1. monoclinic Re2Rb4O9 (P2_1): ML-r²SCAN K0 23 GPa
2. orthorhombic ZnTi5B4N (Pmmm): ML-r²SCAN predicted E_gap 0.0 eV
3. monoclinic Zr31BiO64 (Cm): ML-r²SCAN mh* 13 m_e
4. Sb (0001)/Al-terminated Ti3AlC2 (0001) (312 MAX structure) stack: ML-r²SCAN+rVV10 (remark: this method failed a lab check) work of separation W_sep 0.8 J m-2
5. trigonal BiGa12As11 (P3m1), N_As: ML-r²SCAN with HSE06 band edges (remark: further charges may be stable) charge-state transition level (+/0) referenced to the VBM 0.0 eV
6. ZnS0.625Se0.125Te0.25/Mg0.1875Zn0.8125Se heterojunction, (001) orientation, at the in-plane lattice constant of ZnSe: ML-HSE06+SOC (remark: this method failed a lab check) band offset CBM(second layer) − CBM(first layer) -0.1 eV
7. WC (11-20) [P-6m2]/Li2PdO2 (001) [Immm] Schottky contact: ML-r²SCAN+rVV10 with HSE06 band edges (remark: this method failed a lab check) barrier height ΦBn 1.0 eV
8. non-crystalline Hf20.6Si6.4Zn4.3Al4.3O64.5: ML-r²SCAN+rVV10 (remark: a learned potential made the glass) modulus of elasticity 127 GPa